Learned estimates of DFT results for real and hypothetical materials:

Within ML-r²SCAN, ZnAl4Sb4S (space group R3m) is found to have an isotopically pure average lattice thermal conductivity at 300 K (r2SCAN, BTE) of 11.9 W/(m·K).
BaTi3FeO6 (space group P-4) (at 300 K) was studied in ML-r2SCAN+U, where its lattice thermal conductivity κl in the absence of isotopic disorder equals 4.3 W/(m·K).